Learned estimates of DFT results (not first-principles results)

* melt-quenched amorphous Te-Ge-Sb-Se (36 at.% Ge, 12 at.% Sb and 6 at.% Se, balance Te): ML-r2SCAN+D3 (remark: a learned potential made the glass) energy of formation 0.03 eV atom⁻¹